Rough figures, taken from calculations and perturbed at random.

Result for GaAs on Ge(001) with P incorporated on Ge sites at the interface (1.55×10¹⁴ per cm²), approximate hybrid DFT (HSE06) level, energy with respect to the main interfacial site when replacing Ge in the germanium interior: about 0.16 eV.
Evaluating the pairing energy for neutral defects (> 0 is attractive) for Cl on O's site next to Sc on Zr's site in monoclinic ZrO2 (P21/c) with approximate hybrid DFT (HSE06) gives about 4.6 eV.
Entry for Cr(110) on SrO-ended SrTiO3(001) (cubic perovskite structure): approximate r²SCAN+rVV10 with HSE06 band edges n-type SBH = 0.07 eV.
For reference, the approximate DFT (r2SCAN) E_seg (relative to bulk In0.5Ga0.5As) for the N-on-As or N-on-P substitutional defect at the interface of In0.5Ga0.5As on (001) InP (0.72×10¹⁴ per cm²) is about -0.13 eV.
